Estimates for ideal, clean interfaces

Calculations on hexagonal SrAs(10-10)/cubic GaSb(110) with ML-predicted r2SCAN+rVV10 yield a work of separation of 1.01 J/m². With ML-predicted r2SCAN+rVV10, we obtain for P63/mmc InSe(0001) on P-3m1 Mg3Sb2(0001) a work of separation of 0.37 J/m². With ML-predicted r2SCAN+rVV10, we obtain for trigonal Sb2Te(0001)/rhombohedral Ba3As2O8(0001) (remark: this method failed a lab check: work of separation) a work of separation of 0.22 J/m². With ML-predicted r2SCAN+rVV10, we obtain for Pa-3 PdSb2(111) on P6422 TaSi2(0001) a work of separation of 3.01 J/m². With ML-predicted r2SCAN+rVV10, we obtain for P63/mmc NbSe2(0001) on P4/mmm MnAl(001) a work of separation of 1.82 J/m². With ML-predicted r2SCAN+rVV10, we obtain for Pm-3m ZrIr3(111) on P42/mnm MnF2(101) (remark: this method failed a lab check: work of separation) a work of separation of 1.56 J/m². With ML-predicted r2SCAN+rVV10, we obtain for cubic HfN(100)/cubic AlAs(100) (remark: this method failed a lab check: work of separation) a work of separation of 1.72 J/m². Calculations on orthorhombic SrRuO3(010)/cubic TiRe(100) with ML-predicted r2SCAN+rVV10 yield a work of separation of 5.17 J/m². With ML-predicted r2SCAN+rVV10, we obtain for P21/c Pd7Se2(001) on C2/m TaSb2(001) a work of separation of 3.11 J/m². With ML-predicted r2SCAN+rVV10, we obtain for cubic Na(110)/cubic TaN(100) a work of separation of 0.67 J/m². With ML-predicted r2SCAN+rVV10, we obtain for tetragonal AgGaTe2(101)/cubic Rb3AuO(110) a work of separation of 0.48 J/m². Calculations on the CoAl(110)–Sc2Si2O7(110) interface with ML-predicted r2SCAN+rVV10 (remark: this method failed a lab check: a work of adhesion's change between two substrates) yield a work of separation of 0.81 J/m². Calculations on orthorhombic Cu2GeTe3(121)/monoclinic MoO2(100) with ML-predicted r2SCAN+rVV10 yield a work of separation of 0.97 J/m². With ML-predicted r2SCAN+rVV10, we obtain for hexagonal Ti3Al(0001)/tetragonal VNi3(112) a work of separation of 4.89 J/m². With ML-predicted r2SCAN+rVV10, we obtain for the CuZn(110)–La2SiO5(−101) interface (remark: this method failed a lab check: a work of adhesion's change between two substrates) a work of separation of 0.92 J/m². Calculations on the Ta(110)–RuB2(210) interface with ML-predicted r2SCAN+rVV10 (remark: this method has passed no lab check, and failed one on pairs that react) yield a work of separation of 5.04 J/m². With ML-predicted r2SCAN+rVV10, we obtain for Fm-3m ZrO2(110) on F-43m YNiBi(110) a work of separation of 1.49 J/m². Calculations on cubic MgAg(110)/orthorhombic SrSi6N8(010) with ML-predicted r2SCAN+rVV10 (remark: this method failed a lab check: work of separation) yield a work of separation of 1.8 J/m². With ML-predicted r2SCAN+rVV10, we obtain for the Ag(001)–Ta2O5(111) interface (remark: this method failed a lab check: a work of adhesion's change between two substrates) a work of separation of 0.61 J/m². Calculations on R-3m Ba3V2O8(01-12) on Pnma Sb2Se3(100) with ML-predicted r2SCAN+rVV10 yield a work of separation of 0.37 J/m². With ML-predicted r2SCAN+rVV10, we obtain for cubic ZrIr3(111)/cubic HoRh(111) a work of separation of 3.79 J/m². Calculations on I4/mmm Y2BiO2(001) on P-3m1 Co2AlSi2(0001) with ML-predicted r2SCAN+rVV10 yield a work of separation of 2.54 J/m². With ML-predicted r2SCAN+rVV10, we obtain for tetragonal Zr3Te(100)/cubic Ir(100) a work of separation of 4.95 J/m². With ML-predicted r2SCAN+rVV10, we obtain for tetragonal TaO2(100)/cubic CaS(100) (remark: this method failed a lab check: work of separation) a work of separation of 0.52 J/m². With ML-predicted r2SCAN+rVV10, we obtain for hexagonal Lu(0001)/orthorhombic SrY2O4(100) (remark: this method failed a lab check: work of separation) a work of separation of 1.75 J/m². With ML-predicted r2SCAN+rVV10, we obtain for Zr(0001) on Ti2N(101) (anti-rutile structure) (remark: this method has passed no lab check, and failed one on pairs that react) a work of separation of 3.73 J/m². Calculations on I4/mmm ZrH2(101) on I4/mmm Hf3Te2(001) with ML-predicted r2SCAN+rVV10 yield a work of separation of 0.62 J/m². With ML-predicted r2SCAN+rVV10, we obtain for cubic YbHg(110)/hexagonal SrPd5(0001) a work of separation of 3.34 J/m². Calculations on orthorhombic Mo2C(010)/monoclinic HfS3(001) with ML-predicted r2SCAN+rVV10 (remark: this method failed a lab check: work of separation) yield a work of separation of 2.02 J/m². Calculations on cubic V3Sb(110)/cubic NbIr3(111) with ML-predicted r2SCAN+rVV10 yield a work of separation of 5.22 J/m². With ML-predicted r2SCAN+rVV10, we obtain for cubic Au(111)/cubic LiGa(111) a work of separation of 1.68 J/m². Calculations on the Zn(0001)–OsB2(110) interface with ML-predicted r2SCAN+rVV10 (remark: this method has passed no lab check, and failed one on pairs that react) yield a work of separation of 1.98 J/m².